Approximate values: calculated results with some random noise added.

For the Be-F pair (Be(Si)–F(C)) in 4H-silicon carbide (P63mc), the approximate HSE06 metastable (0/+1) donor level above the valence band is 1.9 eV.
Q: What is the approximate HSE06 (VASP, unrelaxed, k points: 2) segregation energy ΔE_seg vs. bulk for S for Si in the film (site 1, with 2 Ti and 2 Si as neighbours) at a contact of amorphous Ti0.50Si0.50 on Si, wide sample 9? A: about -1.9 eV.
With the approximate r2SCAN+rVV10 with HSE06 band edges functional, the Schottky barrier to the valence band for monolayer PdSe2 on NiSi2(111) (remark: the sheet didn't stay whole; this method failed a lab check: a barrier's change between two contacts, against spectra) works out to 1.0 eV.
With the approximate HSE06 functional, the ΔE (main interface site → interfacial interstitial site) for F as an interstitial at the interface of GaP on Si(001) (1.69×10¹⁴ per cm²) works out to 0.03 eV.
For monolayer WSi2N4 on Fe(100) (remark: this method failed a lab check: a barrier's change between two contacts, against spectra), the Schottky barrier to the conduction band expected from approximate r2SCAN+rVV10 with HSE06 band edges is 0.28 eV.
[approximate HSE06] The E_bind for V(O)^{0} + V(O)^{0} ⇌ (V(O)–V(O))^{0} (energy released on pairing) for a vacancy of O next to a vacancy of O in rutile TiO2 (P42/mnm) (remark: sensitive to the host's soft mode) is -0.33 eV.
Within approximate r2SCAN, the dopant energy at the interface relative to that in bulk AlN for the chlorine interstitial at the interface between AlN and the GaN(0001) substrate (sheet concentration of 2.85×10¹⁴ atoms/cm²) comes to about -0.46 eV.
Method: approximate r2SCAN; property: dopant energy at the interface relative to that in bulk Al0.25Ga0.75As; structure: S in place of As at the interface of Al0.25Ga0.75As on GaAs(001) (0.78×10¹⁴ per cm²); value: 0.01 eV.
The approximate r2SCAN functional places the E_bind of the vacancy-impurity complex (attractive if > 0) for Ta-vacancy-assisted migration of Ta-site Al in tantalum metal (Im-3m, bcc) at about 0.3 eV.
The dopant energy at the interface relative to that in bulk Si0.5Ge0.5 that approximate HSE06 assigns to a substitutional N impurity (Ge or Si site) at the Si0.5Ge0.5-on-Si(110) interface (sheet concentration of 1.19×10¹⁴ atoms/cm²) (remark: another sort of site lies lower; the alloy is an ordered stand-in) is about 0.00 eV.
Going by approximate r2SCAN, the three-dimensional diffusion barrier (upper limit) for interstitial Si (Si(i)) diffusion in yttrium trifluoride (Pnma, orthorhombic, +4 charge state) (remark: 1 of the search's elastic bands or relaxations gave no result, which could hide a lower path) should be about 2.95 eV.
Approximate HSE06 + SOC barrier height for electrons going from In0.0625Ga0.9375As to In0.6875Al0.3125P for the InxGa1−xAs (x = 0.0625)/InxAl1−xP (x = 0.6875) interface, (001) orientation, at the in-plane lattice constant of GaAs: about 0.30 eV.
When Si-vacancy-assisted migration of Si-site B in silicon carbide (P63mc, 4H, neutral, unpaired electrons: 1) is treated with approximate r2SCAN, the energy barrier for migration within the (0 0 1) plane is 6.20 eV.
For a system consisting of the tetragonal Cu2ZnGeS4(110)/cubic La2Hf2O7(110) heterointerface, the approximate r2SCAN+rVV10 with HSE06 band edges barrier height for holes going from Cu2ZnGeS4 to La2Hf2O7 is about 1.5 eV.
The E_bind for neutral defects (energy released on pairing) obtained with approximate HSE06 for the C-vacancy pair (C(S)–V(Mo)) in molybdenite (molybdenum(IV) sulfide) (P63/mmc) (remark: C_S–v_Mo can rearrange into a lower defect) is about 2.9 eV.
